a-Al-O-N (N/(N+O) = 0.34) | ML-r2SCAN+rVV10 (remark: a learned potential made the glass) | density: 3.10 g/cm³